amorphous Si67Y19B14 oxide by ML-r²SCAN+rVV10 (remark: a learned potential made the glass) => mass density ρ_m 2.81 g/cc